These notes report only estimates from a machine-learned model of what the named methods would give, not calculations or measurements. Some random noise has been added.

ML-estimated DFT (r2SCAN) work of separation (relaxed, with the impurity staying on whichever surface gives the lower energy) for Ru(0001) bonded to MoO3(100) with 1.2e15 sulfur atoms per square centimetre in between (remark: not checked against measurements): 0.01 J/m2.
If you need the work of adhesion (energy per area to part the interface into relaxed surfaces, leaving the impurity where the energy is lower) for Sb(0001) on B-terminated HfB2(0001) with fluorine at a dose of 2.9e14 cm^-2 where the two meet (remark: this method has passed no lab check, and failed one on pairs that react), ML-estimated r2SCAN+rVV10 gives 0.9 J/m2.
We consider the Ag(111)/TiN(110) junction incorporating nitrogen at a dose of 7.3e14 cm^-2 (remark: not checked against measurements), for which the ML-estimated DFT (r2SCAN) relaxed work of adhesion is 1.0 J/m2.
With ML-estimated r2SCAN+rVV10, the separation energy per unit area (after relaxation, impurity kept on the side that minimizes the energy) for Ba(110) on Zr-terminated ZrB2(0001) with a sheet density of 7.7e14 zirconium atoms per cm² between them (remark: this method has passed no lab check, and failed one on pairs that react) is 1.7 J/m2.
What does ML-estimated r2SCAN+rVV10 give for the work of separation after relaxation of the TiN(001)/SrF2(110) interface with an amount of phosphorus equivalent to 1/3 ML (remark: this method failed a lab check: a work of adhesion's change between two substrates)? 0.3 J/m2.
For a system consisting of the Fe(110)/O-terminated PdCoO2(0001) boundary decorated with 7.3e14 manganese atoms per square centimetre (remark: not checked against measurements), the ML-estimated DFT (r2SCAN) separation energy per unit area (after relaxation, impurity kept on the side that minimizes the energy) is about 3.28 J/m2.
In the case of V(110) on V-terminated V2AlC(0001) with phosphorus at a coverage of 3/4 ML trapped beneath the film (remark: not checked against measurements), the film-substrate work of separation (including relaxation, with the impurity remaining on the surface where it is more stable) from ML-estimated DFT (r2SCAN) is 4.4 J/m2.
The entry for the Fe(110)/MoB(112) interface with nitrogen at 6.1 atoms per nm² (remark: not checked against measurements) records the ML-estimated DFT (r2SCAN) work of separation after relaxation as 3.1 J/m2.
The predicted relaxed separation energy per unit area for a layer of Nb(110) on a substrate of HfSi2(111) with boron at 1/2 monolayer coverage sandwiched between them (remark: this method has passed no lab check, and failed one on pairs that react), using ML-estimated r2SCAN+rVV10, is about 4.17 J/m2.
At the ML-estimated r2SCAN+rVV10 level, the relaxed film-substrate work of separation for a layer of Al3Sc(111) on a substrate of rock salt-type TaN(001) with sulfur at 7.6 atoms per nm² sandwiched between them (remark: this method has passed no lab check, and failed one on pairs that react) is about 1.7 J/m2.
Checked the ML-estimated r2SCAN+rVV10 separation energy per unit area (after relaxation, impurity kept on the side that minimizes the energy) for the Mg(0001)-on-Ti-terminated Ti2GaC(0001) interface carrying magnesium impurities at 7.0e14 cm⁻² (remark: this method has passed no lab check, and failed one on pairs that react) and got 1.62 J/m2.
In this work, the relaxed adhesion energy (work per area to split the interface, minimized over which surface keeps the impurity) for a film of Nb(110) on Nb2O5(111) with 7.9 atoms/nm² of chromium at the interface (remark: this method failed a lab check: a work of adhesion's change between two substrates) at the ML-estimated r2SCAN+rVV10 level is 2.2 J/m2.
Method: ML-estimated DFT (r2SCAN); property: work of separation (relaxed, with the impurity staying on whichever surface gives the lower energy); structure: Fe(110) deposited over nitrogen at a coverage of 0.29 ML on Sn-terminated Zr2SnC(0001) (remark: not checked against measurements); value: 1.8 J/m2.
Evaluating the interfacial work of separation (both surfaces relaxed, impurity retained by the one that binds it more strongly) for the Zn(0001)/MoSi2(110) interface after the addition of 0.23 ML of boron (remark: this method has passed no lab check, and failed one on pairs that react) with ML-estimated r2SCAN+rVV10 gives 2.2 J/m2.
Evaluating the work of separation (relaxed, with the impurity staying on whichever surface gives the lower energy) for the TiN(001)/ThO2(111) interface with chlorine at a coverage of 0.45 ML (remark: not checked against measurements) with ML-estimated DFT (r2SCAN) gives 0.4 J/m2.
